Rough figures, taken from calculations and perturbed at random

At the approximate HSE06 level, a complex of fluorine in place of one oxygen atom and a Hf_In substitution in bixbyite In2O3 shows a binding energy at E_F = the conduction band's bottom of -0.71 eV.
At the approximate HSE06 level, a nearest-neighbor pair of a H atom at an interstitial site and a Si_Ge substitution in alpha-quartz GeO2 shows a complex binding energy, Si_Ge(0) + H_i(+1) → Si_Ge–H_i(+1) of -0.14 eV.
At the approximate HSE06 level, Al on Sn's site next to In on Sn's site in rutile SnO2 shows a reaction energy gain for Al_Sn(0) + In_Sn(0) → Al_Sn–In_Sn(0) of 0.44 eV.
At the approximate HSE06 level, a complex of Ti in place of one Mg atom and an extra, interstitial H atom in MgO in Fm-3m shows a thermodynamic charge transition level (+2/+1) from the valence band of 3.54 eV.
According to approximate HSE06, Mg at a Zn site next to W at an In site in crystalline InGaZnO4, with Ga and Zn ordered in rows has a +2/+1 level, VBM-referenced of 2.88 eV.
At the approximate HSE06 level, the Al_Si-V_O pair in α-quartz SiO2 shows a binding energy (positive if they attract) (Al_Si(-1) + v_O(+2) → Al_Si–v_O(+1)) of 2.87 eV.
At the approximate HSE06 level, C replacing a N atom paired with a Si atom occupying a B site in zinc-blende BN shows a binding energy (positive if they attract) (C_N(-1) + Si_B(+1) → C_N–Si_B(0)) of 1.21 eV.
According to approximate HSE06, the first-neighbour pair formed by Ga on the Zr sublattice and the Cl-on-O substitution in monoclinic ZrO2 has a neutral-state association energy of 5.41 eV.
At the approximate r2SCAN level, diffusing Sb interstitials carrying total charge 0 in WS2 in P63/mmc (bulk 2H, unpaired electrons: 1) (remark: r2SCAN's barrier changed by -0.34 eV from the smaller supercell to the larger, so it may not be converged in the cell's size) shows an energy barrier for diffusion (excluding formation) (within the (0 0 1) plane) of 0.27 eV.
At the approximate HSE06 level, Au on Si's site next to interstitial C in silicon (remark: Au_Si–C_i can rearrange into a lower defect) shows an energy lowering upon pairing, Au_Si(0) + C_i(0) → Au_Si–C_i(0) of 1.25 eV.
At the approximate HSE06 level, a vacancy on the Si sublattice immediately neighbouring Sb at a site normally held by Si in zinc-blende SiGe in F-43m (an ordered alloy) (remark: Sb_Si–v_Si(-1) can rearrange into a lower defect; Sb_Si–v_Si can rearrange into a lower defect) shows an association energy for Sb_Si(+1) + v_Si(-2) → Sb_Si–v_Si(-1) of 0.83 eV.
According to approximate HSE06, substitutional Ti on the Al site directly beside the H_i defect in alpha-Al2O3 in R-3c has a binding energy when E_F lies at the conduction band's bottom of 0.61 eV.